Surrogate-model predictions

ML-predicted r2SCAN+rVV10 gives I41/amd ThCl4(101) on I4/mmm Ca4As2O(101) a work per unit area to separate the interface into two free surfaces of 0.67 J/m².

ML-predicted r2SCAN+rVV10 gives monoclinic MoO2(10-1) on top of BaNiO3(10-10) (remark: this method failed a lab check: work of separation) a work per unit area to separate the interface into two free surfaces of 0.56 J/m².

ML-predicted r2SCAN+rVV10 gives Ni3Sn4(001) on top of TmAu(110) a work per unit area to separate the interface into two free surfaces of 2.34 J/m².

ML-predicted r2SCAN+rVV10 gives Tb(10-10) on top of α-W(110) a work per unit area to separate the interface into two free surfaces of 3.59 J/m².

ML-predicted r2SCAN+rVV10 predicts that I-43d Y2C3(110) on P-6m2 MoC(10-10) has a work per unit area to separate the interface into two free surfaces of 3.25 J/m².

ML-predicted r2SCAN+rVV10 predicts that IrO2(101) on top of Ta2GaC(0001) has a work per unit area to separate the interface into two free surfaces of 5.8 J/m².

ML-predicted r2SCAN+rVV10 predicts that TaC(100) on top of TmN(100) (remark: this method failed a lab check: work of separation) has a work per unit area to separate the interface into two free surfaces of 1.48 J/m².

ML-predicted r2SCAN+rVV10 gives FePd(101) on top of In2Si2O7(010) (remark: this method failed a lab check: work of separation) a work per unit area to separate the interface into two free surfaces of 1.69 J/m².

ML-predicted r2SCAN+rVV10 gives F-43m GaSb(110) on F-43m TiNiSn(110) a work per unit area to separate the interface into two free surfaces of 2.59 J/m².

ML-predicted r2SCAN+rVV10 gives CuAl2(110) on top of Co2Si(101) a work per unit area to separate the interface into two free surfaces of 4.16 J/m².

ML-predicted r2SCAN+rVV10 predicts that Ag(110) on top of Ca(110) has a work per unit area to separate the interface into two free surfaces of 1.97 J/m².

ML-predicted r2SCAN+rVV10 gives PrH2(111) on top of V2AlC(10-10) a work per unit area to separate the interface into two free surfaces of 1.37 J/m².

ML-predicted r2SCAN+rVV10 predicts that Cmcm TiSi2(010) on P6/mmm YSi2(10-10) has a work per unit area to separate the interface into two free surfaces of 2.49 J/m².

ML-predicted r2SCAN+rVV10 gives Cu2GeTe3(101) on top of V(110) a work per unit area to separate the interface into two free surfaces of 2.84 J/m².

ML-predicted r2SCAN+rVV10 gives LaBi(100) on top of RbCl(100) (remark: this method failed a lab check: work of separation) a work per unit area to separate the interface into two free surfaces of 0.53 J/m².

ML-predicted r2SCAN+rVV10 gives Fm-3m Ac(111) on Fm-3m LaMg3(111) a work per unit area to separate the interface into two free surfaces of 1.57 J/m².

ML-predicted r2SCAN+rVV10 gives Pm-3n Nb3Sn(110) on R-3c NdAlO3(11-20) (remark: this method failed a lab check: work of separation) a work per unit area to separate the interface into two free surfaces of 2.37 J/m².

ML-predicted r2SCAN+rVV10 gives PrOI(001) on top of AlGaN2(100) [wurtzite (11-20)] a work per unit area to separate the interface into two free surfaces of 0.27 J/m².

ML-predicted r2SCAN+rVV10 predicts that hexagonal NbN(10-10) on top of Ti(10-11) has a work per unit area to separate the interface into two free surfaces of 4.55 J/m².

ML-predicted r2SCAN+rVV10 predicts that PdCu3(100) on top of Bi2Te3(0001) (remark: this method failed a lab check: work of separation) has a work per unit area to separate the interface into two free surfaces of 1.29 J/m².

ML-predicted r2SCAN+rVV10 gives P4/nmm LaCuOS(001) on R-3 CaSnO3(10-14) a work per unit area to separate the interface into two free surfaces of 1.07 J/m².

ML-predicted r2SCAN+rVV10 predicts that SrTiN2(001) on top of RbTmS2(10-11) has a work per unit area to separate the interface into two free surfaces of 0.54 J/m².

ML-predicted r2SCAN+rVV10 predicts that Hf5Al3N(10-10) on top of Sb2Se3(100) (remark: this method failed a lab check: work of separation) has a work per unit area to separate the interface into two free surfaces of 2.05 J/m².

ML-predicted r2SCAN+rVV10 predicts that TiO(001) on top of Ir(111) has a work per unit area to separate the interface into two free surfaces of 3.96 J/m².

ML-predicted r2SCAN+rVV10 predicts that Ca(111) on NaCl(001) (rock salt structure) (remark: this method failed a lab check: a work of adhesion's change between two substrates) has a reversible work per unit area to separate the interface into two free surfaces of 0.23 J/m².

ML-predicted r2SCAN+rVV10 predicts that TaB2(10-11) on top of AlTi4N3(0001) has a work per unit area to separate the interface into two free surfaces of 4.85 J/m².

ML-predicted r2SCAN+rVV10 predicts that Pm-3m YbIn(110) on Fm-3m ThN(111) has a work per unit area to separate the interface into two free surfaces of 2.03 J/m².

ML-predicted r2SCAN+rVV10 predicts that Y2Ti2O7(100) on top of NaF(100) has a work per unit area to separate the interface into two free surfaces of 0.42 J/m².

ML-predicted r2SCAN+rVV10 predicts that Zr2Se(100) on top of LaNi2(110) has a work per unit area to separate the interface into two free surfaces of 2.16 J/m².

ML-predicted r2SCAN+rVV10 gives Ti2C(110) on top of B6P(10-11) (remark: this method failed a lab check: work of separation) a work per unit area to separate the interface into two free surfaces of 4.34 J/m².

ML-predicted r2SCAN+rVV10 gives the Cu(111)/polar orthorhombic hafnia-type ZrO2(210) interface (remark: this method failed a lab check: a work of adhesion's change between two substrates) a reversible work per unit area to separate the interface into two free surfaces of 1.12 J/m².

ML-predicted r2SCAN+rVV10 gives C2/m Pt3Si(11-1) on Pnma Ca2SiO4(110) (remark: this method failed a lab check: work of separation) a work per unit area to separate the interface into two free surfaces of 0.65 J/m².